Estimated by a model fitted to DFT

When α-V3S(110) covered by cubic Pd16S7(110) is calculated with estimated r2SCAN+rVV10, the work of separation is 2.96 J/m^2.
When cubic Nb3Sn(110) covered by cubic Laves phase ZrW2(100) is calculated with estimated r2SCAN+rVV10, the work of separation is 5.78 J/m^2.